Estimates from a network trained on simulations for materials that may not exist (not first-principles results).

Task: estimate the ML-r²SCAN+U result for As2PdSe2I3Cl9O4 (space group Pm).
Answer: elastic stiffness constant C<sub>11</sub> 19 GPa

Q: What does ML-r²SCAN + SOC give for tetragonal BaFPoRb (space group P4/nmm, no. 129)?
A: The spin splitting of the conduction band is 0.0 meV.

Task: estimate the ML-r²SCAN+rVV10 result for monoclinic Bi<sub>2</sub>PdRuSr (space group P2<sub>1</sub>/m, no. 11).
Answer: bulk-to-shear modulus ratio 4.07

Task: estimate the ML-r²SCAN with HSE06 band edges result for B on Al's site in AlN (space group P63mc) (in the growth that favours it most) (remark: further charges may be stable).
Answer: defect formation energy of the 0 charge state for E<sub>F</sub> at the valence band edge 2.12 eV

Task: estimate the ML-r²SCAN+rVV10 result for orthorhombic C<sub>6</sub>F<sub>4</sub>N<sub>4</sub>S (space group Pbcn, no. 60).
Answer: mass per unit volume 2.03 g/cc

Q: What does ML-DFT-r2SCAN give for FeCuC (space group C2/m)?
A: The mass per unit volume is 7.06 g/cc.

Q: What does ML-DFT-r2SCAN give for tetragonal BMn<sub>2</sub>Si<sub>2</sub>Sr (space group P4/mmm, no. 123)?
A: The normalized volume derivative of the magnetic moment, (V/M)(dM/dV) is 1.25.

Q: What does ML-DFT-HSE06 give for a (110)-oriented monoclinic BCaFS<sub>3</sub>Sr surface (space group Cm, no. 8) (from the bulk band edges)?
A: The electron affinity (EA) is 2.37 eV.